ML-HSE06 hybrid DFT gives LaPd3Al4Fe12 [P-1] a predicted Eg of 0.00 eV.

ML-r²SCAN+rVV10 with HSE06 band edges predicts that the Ir(111)/WO3(010) interface has an n-type SBH of 0.07 eV.

ML-r2SCAN meta-GGA predicts that a Ti2Ga/CdZnTe2(110) stack has an interface energy E_int of 0.69 J/m².

ML-r²SCAN+rVV10 gives ordered In0.5Ga0.5Sb [I-42d] an average linear thermal expansion coefficient at 300 K of 6.2 ×10⁻⁶ K⁻¹.

ML-r²SCAN with hybrid band edges gives the amorphous Al0.9In0.1O1.29N0.14/Si interface (remark: a learned potential made the glass; this method failed a lab check) a ΔEc (barrier for electrons) of 0.69 eV.

ML-r²SCAN with hybrid band edges gives the amorphous Hf0.7Sc0.3O1.13N0.48/4H-SiC interface (remark: a learned potential made the glass; this method failed a lab check) a ΔEc (barrier for electrons) of 0.13 eV.

ML-r2SCAN meta-GGA gives a (001)-oriented Ba5Ag2Bi surface [I4/mcm] a surface formation energy of 0.37 J/m².

ML-r2SCAN meta-GGA predicts that Ti2Ni9Sb [P4/mmm] has an intraband plasma frequency of 2.05 eV.

ML-HSE06+D3 gives TlAlO2 [I-42d] (remark: without LO-TO splitting) a top zone-centre optical mode of 877 cm-1.

ML-HSE06 hybrid DFT predicts that SrSi2Pb3S8 [P2_1/m] has a predicted Eg of 2.92 eV.

ML-r²SCAN+rVV10 gives glassy TaAlPOx (Ta:Al:P = 74:21:5) (remark: a learned potential made the glass) a dens. of 6.53 g/cm^3.

ML-r2SCAN meta-GGA predicts that Al4Bi2Te3Se2S4 [I4_1md] has a mh* of 1.62 m0.

ML-r2SCAN meta-GGA gives RbTlF4 [P4/mbm] an ε_inf of 2.44.

ML-r²SCAN+rVV10 gives glassy SiTeZnOx (Si:Te:Zn = 42:30:28) (remark: a learned potential made the glass) a dens. of 4.10 g/cm^3.

ML-r²SCAN+rVV10 gives glassy MgAlOx (Mg:Al = 61:39) (remark: a learned potential made the glass) a Young's modulus of 130 GPa.

ML-r2SCAN meta-GGA gives BaSO4 [P2_1/c] an isotopically pure average lattice thermal conductivity at 300 K (r2SCAN, BTE) of 1.25 W m⁻¹ K⁻¹.